A fitted model's guesses for possibly hypothetical materials (not calculations).

When monoclinic B2Mg3Zn (space group C2/m) is calculated with ML-DFT (r2SCAN), the ωp,min is 3.91 eV.